A fitted model's guesses for known or invented materials.

When a Ru₃Sb electrode on amorphous ZrO₂ is calculated with ML-r²SCAN (remark: a learned potential made the glass; this method failed a lab check), the effective work function is 4.52 eV.
When a Pt₃Rh electrode on amorphous Al₂O₃ is calculated with ML-r²SCAN (remark: a learned potential made the glass; this method failed a lab check), the effective work function is 5.27 eV.